Surrogate-model predictions

Pm-3m VTc(100) on I4/mcm W5Si3(100) by ML-estimated r2SCAN+rVV10 => work of separation 3.95 J/m²
AlInP2(100) [P-4m2] [zincblende (110)] on CuInO2(11-20) [R-3m] by ML-estimated r2SCAN+rVV10 => work of separation 1.38 J/m²